# Estimates from a network trained on simulations for possibly hypothetical materials (not first-principles results)

ML-HSE run on Ge4TeO3 in P-1 finished: estimated band gap = 1.26 eV
ML-r²SCAN run on Cu7Zn5 in Cm, (110) surface finished: work function = 4.47 eV
ML-r2SCAN+rVV10 with HSE06 band edges run on Pm-3m ScAl3(111)/Pnnm RuSb2(110) contact, lattice match 2 (remark: this method failed a lab check) finished: electron barrier = -0.06 eV
ML-r²SCAN run on YPd3/BeTe(110) finished: interface energy = 0.15 J/m²
ML-r2SCAN+D3 run on amorphous germanium-silicon-antimony-sulfur (15 at.% Ge, 10 at.% Si, 26 at.% Sb and 49 at.% S) (remark: a learned potential made the glass) finished: formation energy = -0.28 eV/atom
ML-r²SCAN run on body-centered cubic germanium in Im-3m, Al as a dilute alloying solute finished: heat of solution from its element = 0.10 eV
ML-r²SCAN run on amorphous SiO2/HfO2 with an oxide layer of 75% Ge and 25% Sr (remark: a learned potential made the glass; this method failed a lab check; the HfO2 is largely crystalline) finished: threshold shift = -0.407 V
ML-r2SCAN+rVV10 run on Cd(0001) on BaWO4(001) (scheelite structure) (remark: this method failed a lab check) finished: work of separation = 0.38 J/m²